Surrogate-model predictions for possibly hypothetical materials (not first-principles results).

When Rb8Mn8Sb8SO7 (space group Cc) is calculated with ML-r2SCAN+rVV10, the electron effective mass is 2.71 m_e.

When TlScSnI6 (space group P2_1) is calculated with ML-r2SCAN+rVV10, the electron effective mass is 3.1 m_e.

We ran ML-DFT-r2SCAN on Na4AgTeO6 (space group C2/c) and found that its electron effective mass is 9.5 m_e.

When Rb2UBr4F2 (space group P4/mbm) is calculated with ML-r2SCAN+U, the electron effective mass is 29 m_e.